A fitted model's guesses for real and hypothetical materials (not calculations):

MnLa2SO6 [#65]
functional: ML-r2SCAN+U
distance to the next conduction band of its spin: 0.25 eV

ordered K2.5Na2.5Fe3F14 [#9]
functional: ML-r2SCAN+U
distance to the next conduction band of its spin: 0.01 eV